a-Sb33Se67 by ML-r2SCAN+D3 (remark: a learned potential made the glass) -> ΔE_form -0.12 eV per atom
a-Si0.7Al0.17Y0.13O1.85 by ML-r2SCAN meta-GGA (remark: a learned potential made the glass) -> ΔE_form -3.05 eV per atom
a-Sc0.49Si0.34Ta0.17Ox by ML-r2SCAN meta-GGA (remark: a learned potential made the glass) -> ΔE_form -3.26 eV per atom
amorphous As24Ge9Se56Te11 by ML-r2SCAN+D3 (remark: a learned potential made the glass) -> ΔE_form -0.05 eV per atom
amorphous As9Al7Ga5Se79 by ML-r2SCAN+D3 (remark: a learned potential made the glass) -> ΔE_form -0.15 eV per atom
amorphous Si68Ta21Al11 oxynitride with 22% N by ML-r2SCAN meta-GGA (remark: a learned potential made the glass) -> ΔE_form -2.44 eV per atom
a-Si0.65Al0.3Ti0.05OxNy (N/(N+O) = 0.37) by ML-r2SCAN meta-GGA (remark: a learned potential made the glass) -> ΔE_form -2.21 eV per atom
a-Se43Si17Te40 by ML-r2SCAN+D3 (remark: a learned potential made the glass) -> ΔE_form -0.11 eV per atom
amorphous Ge47Se53 by ML-r2SCAN+D3 (remark: a learned potential made the glass) -> ΔE_form -0.15 eV per atom
a-Si0.81Al0.19O1.905 by ML-r2SCAN meta-GGA (remark: a learned potential made the glass) -> ΔE_form -2.93 eV per atom
amorphous Sc15S46Te39 by ML-r2SCAN+D3 (remark: a learned potential made the glass) -> ΔE_form -0.32 eV per atom
amorphous Si53Al43La4 oxynitride with 6% N by ML-r2SCAN meta-GGA (remark: a learned potential made the glass) -> ΔE_form -2.89 eV per atom
a-Y0.44Si0.33Ta0.17Mg0.06O1.805 by ML-r2SCAN meta-GGA (remark: a learned potential made the glass) -> ΔE_form -3.33 eV per atom
a-La0.39Al0.38Y0.12Si0.11O1.555 by ML-r2SCAN meta-GGA (remark: a learned potential made the glass) -> ΔE_form -3.43 eV per atom
a-As19Ge67Si14 by ML-r2SCAN+D3 (remark: a learned potential made the glass) -> ΔE_form -0.14 eV per atom
a-Al0.64Si0.28Sr0.08O1.6 by ML-r2SCAN meta-GGA (remark: a learned potential made the glass) -> ΔE_form -3.10 eV per atom
amorphous Si52Ti39Mg9 oxynitride with 18% N by ML-r2SCAN meta-GGA (remark: a learned potential made the glass) -> ΔE_form -2.58 eV per atom
amorphous Si57Ta43 oxynitride with 32% N by ML-r2SCAN meta-GGA (remark: a learned potential made the glass) -> ΔE_form -2.22 eV per atom
a-Si0.64Mg0.2Ta0.16O1.88 by ML-r2SCAN meta-GGA (remark: a learned potential made the glass) -> ΔE_form -2.91 eV per atom
amorphous As30Te70 by ML-r2SCAN+D3 (remark: a learned potential made the glass) -> ΔE_form 0.12 eV per atom
amorphous Si59.5Al40.5 oxynitride with 19% N by ML-r2SCAN meta-GGA (remark: a learned potential made the glass) -> ΔE_form -2.57 eV per atom
a-Si0.43Sc0.41Sr0.16Ox by ML-r2SCAN meta-GGA (remark: a learned potential made the glass) -> ΔE_form -3.32 eV per atom
a-As29Se64Te7 by ML-r2SCAN+D3 (remark: a learned potential made the glass) -> ΔE_form 0.00 eV per atom
a-Ta0.67Si0.2Mg0.13OxNy (N/(N+O) = 0.1) by ML-r2SCAN meta-GGA (remark: a learned potential made the glass) -> ΔE_form -2.73 eV per atom
amorphous As12Ge7Se81 by ML-r2SCAN+D3 (remark: a learned potential made the glass) -> ΔE_form 0.00 eV per atom
a-Ge15Se10Si5Te70 by ML-r2SCAN+D3 (remark: a learned potential made the glass) -> ΔE_form 0.03 eV per atom
a-As49Sb5Se46 by ML-r2SCAN+D3 (remark: a learned potential made the glass) -> ΔE_form 0.01 eV per atom
a-Ge57Se27Si16 by ML-r2SCAN+D3 (remark: a learned potential made the glass) -> ΔE_form -0.08 eV per atom
a-La0.65Si0.26Al0.09OxNy (N/(N+O) = 0.31) by ML-r2SCAN meta-GGA (remark: a learned potential made the glass) -> ΔE_form -2.77 eV per atom
a-Ti0.71Si0.16Al0.13O1.935 by ML-r2SCAN meta-GGA (remark: a learned potential made the glass) -> ΔE_form -2.89 eV per atom
amorphous As51Al39Ti10 oxide by ML-r2SCAN meta-GGA (remark: a learned potential made the glass) -> ΔE_form -2.50 eV per atom
a-Y0.53Si0.38Ti0.09O1.735 by ML-r2SCAN meta-GGA (remark: a learned potential made the glass) -> ΔE_form -3.42 eV per atom